Rough figures, taken from calculations and perturbed at random.

Approximate r²SCAN+rVV10 with HSE06 band edges E_v(WSSe) - E_v(PdS2) for PdS2 on WSSe (remark: this method failed a lab check: barrier for holes): about 0.77 eV.
Method: approximate DFT (r2SCAN); property: free energy change per solute atom on segregation from the bulk to grain boundaries; structure: Pd in hcp Co at 800 K; value: -0.1 eV.
What does approximate hybrid DFT (HSE06) give for the pair binding energy (energy released on pairing) for neutral defects of the germanium–fluorine complex (Ge_Ga–F_i) in hexagonal gallium(III) nitride (remark: F_i can rearrange into a lower defect)? about 3.06 eV.
For the E_v(CrN) - E_v(Mg3NF3) of cubic CrN(100)/cubic Mg3NF3(100), approximate r²SCAN+rVV10 with HSE06 band edges yields about 2.64 eV.
The value we adopt for the approximate DFT (r2SCAN) bulk-to-interface segregation energy ΔE_seg (In0.5Ga0.5P bulk reference) of the copper interstitial at the interface between In0.5Al0.5P and the In0.5Ga0.5P(001) substrate (1.55×10¹⁴ per cm²) is about -0.14 eV.
We consider lanthanum on the hafnium site (LaHf) in hafnium dioxide (Pca21), for which the approximate PBE0 (0/-) defect level above the top of the valence band is about 1.07 eV.
